{"formula": "RhLiS₂", "sg": "R3̄m, no. 166", "xc": "ML-DFT-r2SCAN", "band gap pressure coefficient [meV/GPa]": -9}